Estimates, from a fitted model

Columns: ML-estimated static dielectric constant; ML-estimated bulk modulus [gigapascals]; ML-estimated thermal conductivity [W/(cm K)]; ML-estimated E_g [eV]; ML-estimated Debye temperature [K]
Ba$_{4}$Cu$_{2}$Br$_{6}$O$_{15}$ 7.3, 37.1, 0.013, 2.58, 223
NaYPF$_{9}$ 5.1, 35.8, 0.015, 10.21, 309
Ca$_{2}$Zn$_{0.4}$Mg$_{0.6}$P$_{2}$ 14.0, 55, 0.024, 1.96, 405
LaMoN$_{3}$ 39.7, 161, 0.076, 1.08, 432
Sr$_{2}$Mg$_{0.98}$Zn$_{0.02}$WO$_{6}$ 18.9, 141, 0.035, 3.62, 446
As$_{2}$Se$_{5}$ 11.6, 13.6, 0.013, 1.80, 159
Ba3Ga3SbSi2O14 10.9, 100, 0.018, 4.89, 421
R3 ScTaZn$_{2}$O$_{6}$ 24.8, 179, 0.035, 4.43, 480
SrSb$_{2}$Te$_{3}$Se 79, 32.6, 0.0060, 0.58, 178
SrMnCoP$_{2}$O$_{8}$ 8.6, 71, 0.019, 3.79, 426
Cu$_{5}$Ta$_{4}$O$_{15}$ 18.8, 98, 0.035, 2.54, 360
Eu2ZnRuSe6 15.8, 66, 0.013, 0.82, 213
Rb$_{0.41}$K$_{0.59}$Ce$_{2}$O$_{3}$H 16.3, 69, 0.018, 2.20, 323
Sr(BrO3)2 6.9, 31.9, 0.016, 5.31, 257
TbSnNbO$_{6}$ 20.0, 162, 0.029, 3.78, 461
Co$_{2}$GaO$_{4}$ 10.2, 224, 0.09, 2.40, 536
Li$_{2}$Co(MoS$_{4}$)$_{2}$ 9.7, 33.9, 0.020, 1.16, 267
Al$_{5}$Se$_{8}$ 8.6, 42.8, 0.020, 3.08, 264
TbTiNbO$_{6}$ 28.3, 151, 0.021, 3.50, 481
Bi2Te1.62Se1.38 97, 40.4, 0.011, 0.22, 171
HoSiNO$_{2}$ 11.2, 142, 0.048, 5.14, 488
CeSc3Fe4O12 26.2, 180, 0.047, 1.83, 556
Fe$_{1.98}$Ba$_{0.02}$O$_{3}$ 22.2, 208, 0.10, 2.13, 575
PbTi$_{0.84}$Hf$_{0.16}$O$_{3}$ 121, 77, 0.018, 3.76, 304